Machine-learning estimates, not calculations

{"compound": "cubic MgTe₂(100) with a tetragonal OsAl₂(001) overlayer", "method": "surrogate r2SCAN+rVV10", "work of separation W_sep [J m-2]": 1.34}
{"compound": "cubic YPd₃(100) with an orthorhombic TiGe₂(111) overlayer", "method": "surrogate r2SCAN+rVV10", "work of separation W_sep [J m-2]": 3.14}
{"compound": "P-3m1 HfTe2(0001) on I-42d CuBS2(110)", "method": "surrogate r2SCAN+rVV10", "remark": "this method failed a lab check: work of separation", "work of separation W_sep [J m-2]": 0.32}
{"compound": "monoclinic In₆S₇(100) with a cubic Au(111) overlayer", "method": "surrogate r2SCAN+rVV10", "remark": "this method failed a lab check: work of separation", "work of separation W_sep [J m-2]": 1.06}
{"compound": "cubic Rb₂Te(111) with a W(100) [Im3̄m] overlayer", "method": "surrogate r2SCAN+rVV10", "remark": "this method failed a lab check: work of separation", "work of separation W_sep [J m-2]": 0.76}
{"compound": "hexagonal Zr(101̄0) with a cubic LuPd(110) overlayer", "method": "surrogate r2SCAN+rVV10", "work of separation W_sep [J m-2]": 2.79}
{"compound": "P63/mmc TiSe(10-10) on I41md NbP(001)", "method": "surrogate r2SCAN+rVV10", "work of separation W_sep [J m-2]": 3.19}
{"compound": "Im-3m Ta(110) on Cmcm AgCuS(100)", "method": "surrogate r2SCAN+rVV10", "remark": "this method failed a lab check: work of separation", "work of separation W_sep [J m-2]": 3.11}
{"compound": "cubic Cs₂ZrCl₆(100) with an orthorhombic V₆Si₅(010) overlayer", "method": "surrogate r2SCAN+rVV10", "remark": "this method failed a lab check: work of separation", "work of separation W_sep [J m-2]": 0.29}
{"compound": "Pm-3m LiTl(110) on R-3m KDyS2(10-14)", "method": "surrogate r2SCAN+rVV10", "remark": "this method failed a lab check: work of separation", "work of separation W_sep [J m-2]": 0.74}
{"compound": "cubic HfMo₂(100) with a cubic Cu(111) overlayer", "method": "surrogate r2SCAN+rVV10", "work of separation W_sep [J m-2]": 3.6}
{"compound": "tetragonal Pt₂Si(101) with a hexagonal Hf(101̄0) overlayer", "method": "surrogate r2SCAN+rVV10", "work of separation W_sep [J m-2]": 4.2}
{"compound": "Pnma Cr3C2(001) on Cmc21 K2Se3(010)", "method": "surrogate r2SCAN+rVV10", "remark": "this method failed a lab check: work of separation", "work of separation W_sep [J m-2]": 2.82}
{"compound": "cubic LiF(100) with a hexagonal Dy(101̄0) overlayer", "method": "surrogate r2SCAN+rVV10", "remark": "this method failed a lab check: work of separation", "work of separation W_sep [J m-2]": 0.55}
{"compound": "P6222 TaGe2(10-10) on P4/mmm FeNi(101)", "method": "surrogate r2SCAN+rVV10", "work of separation W_sep [J m-2]": 3.23}
{"compound": "rhombohedral Ba₃Nb₂O₈(011̄2) with a tetragonal CaZnF₄(101) overlayer", "method": "surrogate r2SCAN+rVV10", "work of separation W_sep [J m-2]": 1.04}